Values estimated by a neural network for real and hypothetical materials

Q: What does ML-r2SCAN give for monoclinic NbNiSi2Zr (space group C2/m, #12)?
A: The stiffness matrix element C12 is 133 GPa.

Task: estimate the ML-r2SCAN result for cubic Ni7Pd16Sc6 (space group Fm-3m, #225).
Answer: stiffness matrix element C12 123 GPa

Q: What does ML-r2SCAN give for hexagonal Mg3SrTl2 (space group P6/mmm, #191)?
A: The stiffness matrix element C12 is 25 GPa.

Task: estimate the ML-r2SCAN result for rhombohedral B2MgO6Sr2 (space group R-3m, #166).
Answer: stiffness matrix element C12 92 GPa

Q: What does ML-r2SCAN give for rhombohedral BeCe6O12 (space group R-3, #148)?
A: The stiffness matrix element C12 is 115 GPa.

Task: estimate the ML-r2SCAN+U result for tetragonal Ba2CdO6Te (space group I-42d, #122).
Answer: stiffness matrix element C12 81 GPa

Q: What does ML-r2SCAN give for V2MnPd6 (space group C2/m)?
A: The stiffness matrix element C12 is 137 GPa.

Q: What does ML-r2SCAN give for monoclinic I2O6Pb3Rb4 (space group C2/c, #15)?
A: The stiffness matrix element C12 is 18 GPa.

Q: What does ML-r2SCAN give for monoclinic Au6InSc (space group C2/m, #12)?
A: The stiffness matrix element C12 is 118 GPa.

Q: What does ML-r2SCAN give for Y2Sc5Nb3Sb3O24 (space group P42nm)?
A: The stiffness matrix element C12 is 119 GPa.

Task: estimate the ML-r2SCAN result for hexagonal Cu3Ga2Y (space group P6/mmm, #191).
Answer: stiffness matrix element C12 74 GPa

Q: What does ML-r2SCAN give for Sr3Fe6Sn2 (space group Im-3m)?
A: The stiffness matrix element C12 is 33 GPa.